Approximate values from a learned model

At the ML-r2SCAN+rVV10 level, SnSe(100) [Pnma]/MgPdF6(01-12) (remark: this method failed a lab check) shows a work of separation per unit area of 0.85 J m⁻².

According to ML-r2SCAN+rVV10, amorphous 73.2TiO2-22Ta2O5-4.9HfO2 (mol%) (remark: a learned potential made the glass) has a tensile modulus of 108 GPa.